Y2InPd3 (#166) / ML-DFT-r2SCAN / rigidity modulus: 38 GPa
amorphous SiO2/HfO2 stack with an oxide layer whose cations are 75% niobium and 25% titanium / ML-DFT-r2SCAN (remark: a learned potential made the glass; this method failed a lab check; the HfO2 is largely crystalline) / Vth shift: -0.20 V
RbSb (#19) / ML-G0W0 with spin-orbit coupling / estimated E_gap: 1.4 eV
Ge5P6 (#12) / ML-r2SCAN+rVV10 / formation energy from the elements: 0.0 eV per atom
Al0.75Si0.25OxNy glass (N/(N+O) = 0.09) / an ML model of a learned potential / mass density (ρ): 2.8 g cm⁻³
Ba4VLa3O12 (#229) / ML-DFT-r2SCAN / formation energy from the elements: -3.0 eV per atom
Al0.625Ga0.375Sb/ZnTe on InP(110) / ML-HSE06 + SOC (remark: this method failed a lab check) / conduction band lineup (ZnTe measured from Al0.625Ga0.375Sb): 0.5 eV
cubic BAs(110) with an orthorhombic KO(110) overlayer / ML-r2SCAN+rVV10 with HSE06 band edges / valence band lineup (KO measured from BAs): -1.1 eV
KZnHP2O7 (#2) / ML-DFT-HSE06 / high-frequency relative permittivity: 2.5
Sc16In7GaPt9Se44 (10-14) surface (#166) / ML-DFT-PBEsol / surface energy: 0.6 J/m²
PbMnO3 (#1) / ML-DFT-HSE06 / estimated E_gap: 1.4 eV
Pt2RhO6 (#12) / ML-DFT-r2SCAN / isotopically pure average lattice thermal conductivity at 300 K (r2SCAN, BTE): 99 W/(m·K)
C5H3CuIN3S (#14) / ML-r2SCAN+rVV10 / bulk elastic modulus: 15 GPa
Ag(100) contact to ML WS2 / ML-r2SCAN+rVV10 / unrelaxed work of separation W_sep: 0.7 J/m²
hexagonal Zr(10-10) grown on cubic LaMg3(100) / ML-r2SCAN+rVV10 (remark: this method failed a lab check) / W_sep: 2.5 J/m²
C12H12Cl2N2O4S (#2) / ML-DFT-r2SCAN / estimated E_gap: 3.1 eV
Fe3Cr4Ge (112) surface (#123) / ML-RPBE / RPBE-calculated hydrogen adsorption energy ΔE_H*: -0.7 eV
Li2BeSiO4 (#82) / ML-DFT-HSE06 / static dielectric constant ε0: 6.4
C13H11BiF2P2O (#86) / ML-r2SCAN+rVV10 / me*: 3 mₑ
Ca7ZnZr12O32 (Cm) / ML-DFT-r2SCAN / static dielectric constant ε0: 16
monolayer TiS3 on Ti2CCl2 / ML-r2SCAN+rVV10 / unrelaxed work of separation W_sep: 0.3 J/m²
TbSbO4 (#88), zirconium-on-terbium substitution (ZrTb) / ML-DFT-HSE06 (remark: further charges may be stable; 4f levels left out) / charge-state transition level (+1/0) referenced to the VBM: 4.2 eV
InBO3 (01-12) surface (#167), from the bulk band edges / ML-DFT-HSE06 / valence band maximum below the vacuum level: 9.1 eV
Gd2Zr3Al9In2Mo4 (001) surface (#71) / ML-DFT-r2SCAN / vacuum work function: 3.6 eV